Neither calculated nor measured, every value below is a machine-learned model's estimate of what the named method would find. Some random noise has been added.

The short answer is that the ML-estimated r2SCAN minimum segregation energy (interface minus semiconductor interior, at the most favourable site) for the amorphous SiO2/SiGe3(001) interface with Al on a host lattice site (remark: an idealized interface; a learned potential made the glass) is -0.4 eV.
For one As atom in place of a host Si atom where amorphous Sc0.9Al0.1O1.5 meets Si(001) (remark: an idealized interface; a learned potential made the glass), the dopant segregation energy (positive if the dopant prefers the semiconductor interior to every interface site) at the ML-estimated r2SCAN level of theory is -0.2 eV.
We consider the ZrGe (FeB type)/SiGe(110) heterointerface hosting Be occupying one Si site (remark: an idealized interface), for which the ML-estimated r2SCAN interface segregation energy (lowest-energy interface site minus semiconductor bulk site) is -1.53 eV.
For reference, the ML-estimated r2SCAN energy of segregation (dopant at the optimal interface site minus dopant in the semiconductor) for an interface between Ni2B and Si(111) containing N on the Si sublattice (remark: an idealized interface) is -2.2 eV.
Note that the ML-estimated r2SCAN best-site segregation energy for the H_i defect at the buried interface of WNi4-covered Si(001) (remark: an idealized interface) is about -1.5 eV.
The bulk-to-interface transfer energy (dopant energy at the best interface site minus that in the semiconductor) for interstitial Au at the interface of Ge(111) with an overlayer of Ru (remark: an idealized interface), according to ML-estimated r2SCAN, is -2.5 eV.
Note that the ML-estimated r2SCAN best-site segregation energy (interface minus semiconductor interior) for the Ag (fcc)/Ge(111) interface with the Ag interstitial (remark: an idealized interface) is -1.20 eV.
Based on ML-estimated r2SCAN, the minimum segregation energy (interface minus semiconductor interior, at the most favourable site) for an extra Al atom between lattice sites at the Si(111) face beneath a layer of ScNiSi (remark: an idealized interface) is estimated at about -0.7 eV.
The bulk-to-interface segregation energy obtained with ML-estimated r2SCAN for a substitutional Zn atom at the buried interface of Sc2Pt (relaxed from COD 2106085)-covered Si(110) (remark: an idealized interface) is -1.7 eV.
In the ML-estimated r2SCAN description of an extra Hf atom between lattice sites where Zn meets Si(111) (remark: an idealized interface), the segregation energy (best interface site versus semiconductor bulk, negative values favour pile-up) is -2.3 eV.
The ML-estimated r2SCAN functional places the segregation energy (final minus initial energy as the dopant leaves the semiconductor interior for the best interface site) for the Ag interstitial at the interface between NiGe and SiGe(110) (remark: an idealized interface) at about -2.0 eV.
For Pb on SiGe(110) with one Bi atom in place of a host Si atom at the interface (remark: an idealized interface), the dopant segregation energy (positive if the dopant prefers the semiconductor interior to every interface site) at the ML-estimated r2SCAN level of theory is -2.1 eV.
For reference, the ML-estimated r2SCAN segregation energy (negative when the best interface site is more stable than a site inside the semiconductor) for the N-on-Si substitution where Hf2Si meets SiGe(001) (remark: an idealized interface) is -3.97 eV.
